ML estimates for materials that may not exist (not simulated directly).

When melt-quenched amorphous Al0.79Sr0.21Ox is calculated with ML-r2SCAN+rVV10 (remark: a learned potential made the glass), the ΔEf is -3.26 eV/atom.
When amorphous Ti58Ni23B19 oxynitride with 20% N is calculated with ML-r2SCAN+rVV10 (remark: a learned potential made the glass), the ΔEf is -2.48 eV/atom.